Estimates from a network trained on simulations for known or invented materials.

[ML-r²SCAN] amorphous nickel-zirconium (71 at.% Ni and 29 at.% Zr) (remark: a learned potential made the glass; the modulus is about 15% above a fully relaxed glass's): E-modulus = 111 GPa